Estimates for ideal, clean interfaces

Formula	Method	Remark	Work of separation [J/m^2]
cubic KBr (100) covered by cubic HfB12 (100)	surrogate r2SCAN+rVV10	this method failed a lab check: work of separation	0.4
orthorhombic P2O5 (100) covered by cubic ZnAl2S4 (110)	surrogate r2SCAN+rVV10	-	0.3
cubic SrPd2 (110) covered by cubic PdSb2 (110)	surrogate r2SCAN+rVV10	-	2.3
rhombohedral Ba2BiSbO6 (01-12) covered by cubic SrCl2 (111)	surrogate r2SCAN+rVV10	-	0.5
hexagonal CaAgP (10-10) covered by cubic Ni (100)	surrogate r2SCAN+rVV10	this method failed a lab check: work of separation	3
cubic YZn (100) covered by cubic Au (111)	surrogate r2SCAN+rVV10	-	3.5
hexagonal Na3P (10-10) covered by rhombohedral Ba3As2O8 (0001)	surrogate r2SCAN+rVV10	-	0.6
orthorhombic W2C (101) covered by tetragonal Gd2BiO2 (101)	surrogate r2SCAN+rVV10	-	2.8
Fm-3m ScSe(100) on C2/m Ni3Sn4(001)	surrogate r2SCAN+rVV10	-	1.3
hexagonal LaGa2 (10-11) covered by TaN (10-10) [P-62m]	surrogate r2SCAN+rVV10	-	2.8
orthorhombic ScAlN2 (010) [wurtzite (10-10)] covered by cubic LuS (100)	surrogate r2SCAN+rVV10	this method failed a lab check: work of separation	1.3
I4/mmm VNi3(112) on I222 Ag2BaSnSe4(010)	surrogate r2SCAN+rVV10	this method failed a lab check: work of separation	1.9
cubic PbTe (110) covered by tetragonal CuGaS2 (101)	surrogate r2SCAN+rVV10	-	0.6
orthorhombic Ca2SiO4 (100) covered by orthorhombic ScAlN2 (010) [wurtzite (10-10)]	surrogate r2SCAN+rVV10	-	2
orthorhombic Ag3Sn (001) covered by orthorhombic V2C (111)	surrogate r2SCAN+rVV10	-	2.8
cubic YSb (100) covered by cubic TiN (100)	surrogate r2SCAN+rVV10	-	1
trigonal MgCl2 (0001) covered by hexagonal Sr3GaN3 (0001)	surrogate r2SCAN+rVV10	-	0.3
tetragonal CdZnTe2 (001) [zincblende (100)] covered by hexagonal TiB2 (10-11)	surrogate r2SCAN+rVV10	this method failed a lab check: work of separation	1
P-1 HfZrO4(001) [baddeleyite (001)] on P4/nmm WO3(001)	surrogate r2SCAN+rVV10	-	1.3
cubic Cu2O (111) covered by orthorhombic SrSn (010)	surrogate r2SCAN+rVV10	this method failed a lab check: work of separation	1.5
R-3 ZnPdF6(0001) on Pnma PbBr2(001)	surrogate r2SCAN+rVV10	-	0.8
orthorhombic Rb2S3 (100) covered by cubic Rh (110)	surrogate r2SCAN+rVV10	this method failed a lab check: work of separation	2.1
Pm-3m LaCd(100) on Pmn21 Cu2MgSiSe4(010)	surrogate r2SCAN+rVV10	this method failed a lab check: work of separation	2
tetragonal Ti5Te4 (110) covered by cubic GdSb (100)	surrogate r2SCAN+rVV10	-	1
tetragonal TiAl3 (101) covered by hexagonal Pd2Si (11-21)	surrogate r2SCAN+rVV10	-	3.6
trigonal MgAl2C2 (0001) covered by tetragonal HfO2 (100)	surrogate r2SCAN+rVV10	-	1.4
tetragonal In (110) covered by orthorhombic MoP2 (111)	surrogate r2SCAN+rVV10	-	1.5
orthorhombic ZrPtGe (001) covered by cubic NiMnSb (100)	surrogate r2SCAN+rVV10	-	3.4
tetragonal HgCdTe2 (100) [zincblende (110)] covered by cubic Cu (111)	surrogate r2SCAN+rVV10	this method failed a lab check: work of separation	1.3
Pb (001)/Si-terminated caesium chloride-structured RuSi (111)	surrogate r2SCAN+rVV10	this method has passed no lab check, and failed one on pairs that react	1.4
rhombohedral KLuS2 (10-14) covered by rhombohedral RbDyS2 (10-14)	surrogate r2SCAN+rVV10	-	1.2
orthorhombic Ca3AsN (110) covered by orthorhombic Mo2C (101)	surrogate r2SCAN+rVV10	this method failed a lab check: work of separation	2.2